A fitted model's guesses for possibly hypothetical materials (not first-principles results):

[ML-r2SCAN+rVV10 with HSE06 band edges] GaScCa2Te5 (#36), Ga_{Te} center, growth conditions most conducive to defect formation (remark: further charges may be stable): formation energy with the Fermi level at midgap = 2.1 eV
[ML-r2SCAN+rVV10 with HSE06 band edges] ordered Mg0.5Zn0.5S (#156), S_{Zn} center, growth conditions most conducive to defect formation (remark: further charges may be stable): formation energy with the Fermi level at midgap = 2.1 eV
[ML-r2SCAN with HSE06 band edges] Cd2BaSb2 (#141), V_{Sb} center, growth conditions most conducive to defect formation (remark: further charges may be stable): formation energy with the Fermi level at midgap = 1.3 eV
[an ML model of the study of a defect (r2SCAN+rVV10, against HSE06's band edges)] In3CuAs2Te2 (#115), Zn_{i} center (remark: further charges may be stable): mid-gap defect formation energy in the most favourable chemical-potential limit = 1.8 eV
[ML-r2SCAN with HSE06 band edges] NiBaP2O7 (#74), Hg_{Ba} center, growth conditions most conducive to defect formation (remark: further charges may be stable): formation energy with the Fermi level at midgap = 0.8 eV
[ML-r2SCAN+rVV10 with HSE06 band edges] CuInCr4Se8 (P4/nmm), Se on In's site, in the growth that favours it most (remark: further charges may be stable): formation energy with the Fermi level at midgap = 1.2 eV
[ML-r2SCAN+rVV10 with HSE06 band edges] Mg2CuLaS4 (#63), Mg_{i} center, growth conditions most conducive to defect formation (remark: further charges may be stable): formation energy with the Fermi level at midgap = 2.5 eV
[ML-r2SCAN with HSE06 band edges] Cu3AsS4 (Pmn21), F on S's site, in the growth that favours it most (remark: further charges may be stable): formation energy with the Fermi level at midgap = 1.1 eV
[ML-r2SCAN+rVV10 with HSE06 band edges] NaMgPS4 (I-4), Na vacancy, in the growth that favours it most (remark: further charges may be stable): formation energy with the Fermi level at midgap = 0.0 eV
[an ML model of the study of a defect (r2SCAN, against HSE06's band edges, with one trapped carrier's self-interaction removed)] AlZnPSe (#160), Ge_{P} center (remark: further charges may be stable): mid-gap defect formation energy in the most favourable chemical-potential limit = 0.9 eV
[ML-r2SCAN+rVV10 with HSE06 band edges] ordered Cs2Te0.5S2.5 (#11), Te_{i} center, growth conditions most conducive to defect formation (remark: further charges may be stable): formation energy with the Fermi level at midgap = 1.3 eV
[ML-r2SCAN with HSE06 band edges] rock-salt AlN, Mg_{Al} center, growth conditions most conducive to defect formation (remark: further charges may be stable): formation energy with the Fermi level at midgap = -1.0 eV
[ML-r2SCAN+rVV10 with HSE06 band edges] CuYBaSe3 (#63), Pd_{Cu} center, growth conditions most conducive to defect formation (remark: further charges may be stable): formation energy with the Fermi level at midgap = 0.8 eV
[ML-r2SCAN+rVV10 with HSE06 band edges] MgCd3Se4 (P-43m), Li on Mg's site, in the growth that favours it most (remark: further charges may be stable): formation energy with the Fermi level at midgap = 0.3 eV
[an ML model of the study of a defect (r2SCAN+rVV10, against HSE06's band edges)] Cs6BSb3 (P21/m), interstitial H (remark: further charges may be stable): mid-gap defect formation energy in the most favourable chemical-potential limit = 0.8 eV
[ML-r2SCAN with HSE06 band edges] ordered Zn0.5Cd0.5SiP2 (#82), In_{Zn} center, growth conditions most conducive to defect formation (remark: further charges may be stable): formation energy with the Fermi level at midgap = 0.0 eV